A fitted model's guesses for materials that may not exist (not simulated directly).

Calculations on monoclinic Ag3Sc(SbO4)2 in #12 with ML-r²SCAN yield a valence-band density-of-states effective mass of 7.0 m₀.
Calculations on C2/m Nb2Se(100) on F-43m AlSb(100), fit 2 with ML-r2SCAN+rVV10 with HSE06 band edges (remark: this method failed a lab check) yield a φBp of 0.48 eV.
With ML-r²SCAN, we obtain for tetragonal LaNi2AsN in #139 an elastic modulus c33 of 238 GPa.
Calculations on monoclinic Zn(NH3)2Se4 in #4 with ML-r2SCAN+rVV10 yield a Debye velocity of 1.86 km s⁻¹.
Calculations on rhombohedral Ti4ON3 in #166 with ML-r²SCAN yield a net magnetization of 0.000 μB/atom.
Calculations on tetragonal K3TlV4F16 in #89 with ML-r²SCAN yield a magnetisation μ0M of 0.220 T.
Calculations on Y2Se2FBr in Cm with ML-r2SCAN+rVV10 shifted to the HSE06 gap yield a theoretical maximum power conversion efficiency of a 0.5 μm thick solar cell from direct absorption of 1.7 %.
With ML-r²SCAN, we obtain for tetragonal LaBe6GeP7 in #120 a vibrational contribution to the free energy at 200 K of 52.9 meV per atom.